compound  theory  remark  material density [g/cm³]
amorphous SiO2–B2O3–ZrO2 (68.2 mol% SiO2, 11.7 mol% B2O3, 20.1 mol% ZrO2)  ML-r2SCAN+rVV10  a learned potential made the glass  2.66
amorphous Al0.57Si0.43O0.97N0.5  ML-r2SCAN+rVV10  a learned potential made the glass  2.95
amorphous Co65Ga17Ni9B9 (at.%)  ML-r2SCAN  a learned potential made the glass  8.53
amorphous Ge0.72Ba0.28O1.13N0.4  ML-r2SCAN+rVV10  a learned potential made the glass  4.89
amorphous Ni50Y23La17Hf10 oxide  ML-r2SCAN+rVV10  a learned potential made the glass  6.28
amorphous B2O3–HfO2 (62.6 mol% B2O3, 37.4 mol% HfO2)  ML-r2SCAN+rVV10  a learned potential made the glass  3.87
amorphous Nb2O5–TiO2–ZrO2 (29.9 mol% Nb2O5, 44.2 mol% TiO2, 26 mol% ZrO2)  ML-r2SCAN+rVV10  a learned potential made the glass  4.53
amorphous SnO2–In2O3–Al2O3 (68.4 mol% SnO2, 23.7 mol% In2O3, 7.9 mol% Al2O3)  ML-r2SCAN+rVV10  a learned potential made the glass  6.40
amorphous Co64Fe24Si12 (at.%)  ML-r2SCAN  a learned potential made the glass  8.04
amorphous Al39Si38Zr15Nb8 oxide  ML-r2SCAN+rVV10  a learned potential made the glass  3.24
amorphous Nb49Ti39Ir12 (at.%)  ML-r2SCAN  a learned potential made the glass  8.28
amorphous As41Te46S13 (at.%)  ML-r2SCAN+rVV10  a learned potential made the glass  5.00
amorphous Al2O3–PbO–SrO (44.9 mol% Al2O3, 37.7 mol% PbO, 17.4 mol% SrO)  ML-r2SCAN+rVV10  a learned potential made the glass  4.94
amorphous HfO2–SiO2–SrO (74 mol% HfO2, 21 mol% SiO2, 5 mol% SrO)  ML-r2SCAN+rVV10  a learned potential made the glass  7.65
amorphous Ge42Si37Se21  ML-r2SCAN+rVV10  a learned potential made the glass  4.18
amorphous SiO2–Y2O3 (88.9 mol% SiO2, 11.1 mol% Y2O3)  ML-r2SCAN+rVV10  a learned potential made the glass  2.85
amorphous Y0.9Sc0.1O1.25N0.17  ML-r2SCAN+rVV10  a learned potential made the glass  4.96
amorphous Fe67Nb16B17 (at.%)  ML-r2SCAN  a learned potential made the glass  7.66
amorphous SiO2–Al2O3–CaO–GeO2 (34.5 mol% SiO2, 14.9 mol% Al2O3, 25.3 mol% CaO, 25.3 mol% GeO2)  ML-r2SCAN+rVV10  a learned potential made the glass  3.11
amorphous In46Ge13Te13Se28 (at.%)  ML-r2SCAN+rVV10  a learned potential made the glass  5.92
amorphous La89Sb11 (at.%)  ML-r2SCAN+rVV10  a learned potential made the glass  6.11
amorphous Pt80B14Si6  ML-r2SCAN  a learned potential made the glass  14.29
amorphous Fe78W11La6P5 (at.%)  ML-r2SCAN  a learned potential made the glass  8.83
amorphous W59Ti41 oxide  ML-r2SCAN+rVV10  a learned potential made the glass  5.01